Estimates, from a fitted model

# ML-estimated melting point [kelvins]; ML-estimated thermal conductivity [W/(m K)]
Li1 Se2 | 750, 1.65
Ag1 F4 Sc1 | 1000, 1.50
Bi1 Cs9 S6 | 940, 0.388
Ge2 Mg1 Y2 | 1900, 13.3
Te2 V5 | 1800, 6.9
Au1 Br4 Li1 | 480, 0.69
Ba1 Cl2 O2 | 740, 1.17
Br4 Gd1 Li1 | 860, 0.85